Machine-learning estimates, not calculations

α-GaN, Zn dopant on a Ga site complexed with an Y dopant on a Ga site; estimated hybrid DFT (HSE06) (remark: shallow levels aren't counted); charge-state transition level (0/−1) referenced to the VBM 0.4 eV
4H-SiC (space group P6₃mc), Sr dopant on a Si site complexed with a Mn dopant on a Si site; ML-predicted hybrid DFT (HSE06) (remark: shallow levels aren't counted); charge-state transition level (−1/−2) referenced to the VBM 2.01 eV